Fd-3m ZnGa2O4(111) on I-42d CuInSe2(103)
functional: ML-r2SCAN+rVV10
dipole potential step across the interface: -1.52 eV

F-43m GaP(110) on Amm2 BaTiO3(100)
functional: ML-r2SCAN+rVV10
dipole potential step across the interface: 0.60 eV

SrZn2As2(0001) covered by BaS3(100)
functional: ML-r2SCAN+rVV10
dipole potential step across the interface: -0.27 eV

NaTlO2(10-14) covered by CaI2(0001)
functional: ML-r2SCAN+rVV10
dipole potential step across the interface: -0.23 eV

hexagonal GaN(10-10) covered by TbAs(100)
functional: ML-r2SCAN+rVV10
dipole potential step across the interface: -0.42 eV

NaLuS2(10-14) covered by NaBr(100), lattice match 2
functional: ML-r2SCAN+rVV10
dipole potential step across the interface: -0.32 eV

P21/m HfS3(001) on R-3m RbLaO2(0001)
functional: ML-r2SCAN+rVV10
dipole potential step across the interface: 3.06 eV

Pr2O2Te(103) covered by Nb4AlC3(0001), lattice match 2
functional: ML-r2SCAN+rVV10
dipole potential step across the interface: 1.99 eV

Ag2BaGeS4(001) covered by tetragonal MoO2(100)
functional: ML-r2SCAN+rVV10
dipole potential step across the interface: 1.14 eV

P63/mmc Ti2AlC(0001) on P63mc CdS(10-10)
functional: ML-r2SCAN+rVV10
dipole potential step across the interface: 0.23 eV

LiTa3O8(010) covered by Ni(100)
functional: ML-r2SCAN+rVV10
dipole potential step across the interface: -0.01 eV

hexagonal CuAlO2(11-20) covered by As2Te3(100)
functional: ML-r2SCAN+rVV10
dipole potential step across the interface: -0.08 eV

YOF(01-12) covered by Cu2GeTe3(101), lattice match 2
functional: ML-r2SCAN+rVV10
dipole potential step across the interface: 0.69 eV

R-3m PdCoO2(0001) on F-43m YPtSb(110)
functional: ML-r2SCAN+rVV10
dipole potential step across the interface: 1.05 eV

TlF3(010) covered by K2PtCl4(111)
functional: ML-r2SCAN+rVV10
dipole potential step across the interface: -1.73 eV

AlP(110) covered by Sc5Si3(10-10)
functional: ML-r2SCAN+rVV10
dipole potential step across the interface: -1.36 eV

P-3m1 ZrTe2(0001) on Pnma BeAl2O4(010)
functional: ML-r2SCAN+rVV10
dipole potential step across the interface: -0.10 eV

CaZrO3(100) covered by Ge(100)
functional: ML-r2SCAN+rVV10
dipole potential step across the interface: 1.41 eV

TiNiSn(110) covered by NiSb2(110)
functional: ML-r2SCAN+rVV10
dipole potential step across the interface: 0.34 eV

SrZnF4(101) covered by V2AlC(10-10)
functional: ML-r2SCAN+rVV10
dipole potential step across the interface: 0.74 eV

MgO(100) covered by CsICl2(0001)
functional: ML-r2SCAN+rVV10
dipole potential step across the interface: -0.34 eV

F-43m ZnSe(110) on I-42d CuInTe2(110), fit 2
functional: ML-r2SCAN+rVV10
dipole potential step across the interface: 0.18 eV

I4mm BaSrTi2O6(100) [perovskite (110)] on Fm-3m Rb2PtCl6(111)
functional: ML-r2SCAN+rVV10
dipole potential step across the interface: 0.62 eV

La2Pd2O5(110) covered by TlBiS2(10-14)
functional: ML-r2SCAN+rVV10
dipole potential step across the interface: 1.21 eV